Y2O2Te (I4/mmm), substitutional Sc on the Y site, in the growth that favours it most; ML-r²SCAN with HSE06 band edges (remark: further charges may be stable); formation energy (EF = Eg/2): 0.25 eV